* La6Hf3Si7N2O16 (P2_1, no. 4): ML-r²SCAN heat of formation -2.94 eV atom⁻¹
* Y2PtLi2 (R-3, no. 148): ML-r²SCAN heat of formation -0.56 eV atom⁻¹